Task: estimate the ML-r2SCAN meta-GGA result for Sc2BeZnIn2O8 (No. 98).
Answer: hole mass 2.63 m_e

Q: What does ML-r2SCAN+rVV10 with HSE06 band edges give for S vacancy in ZnSc2S4 (Pnma) (in the growth that favours it most) (remark: further charges may be stable)?
A: The formation energy with Fermi level in mid gap is 1.31 eV.

Task: estimate the ML-r2SCAN meta-GGA result for CaTh4Ge5 (No. 87).
Answer: bulk modulus 77 GPa

Q: What does ML-r2SCAN meta-GGA give for Heusler Fe2CrSi (remark: without LO-TO splitting)?
A: The highest zone-center phonon frequency is 350 cm-1.

Q: What does ML-r2SCAN+rVV10 with HSE06 band edges give for Fm-3m AgBr(100)/P42/nmc HfO2(001), fit 2?
A: The valence offset (film less substrate) is 2.73 eV.

Task: estimate the ML-r2SCAN+rVV10 result for Fd-3m TiW(110) [bcc (110)] on a Pmmn Ag3Sn(001) substrate (remark: this method failed a lab check).
Answer: work of separation 2.98 J/m²

Q: What does ML-DFT (PBEsol) give for the (1 0 0) surface of CaMgSi (calcium magnesium silicide) (No. 62)?
A: The work function is 2.04 eV.

Task: estimate the ML-r2SCAN meta-GGA result for Mg26O25 (No. 148).
Answer: bulk modulus 155 GPa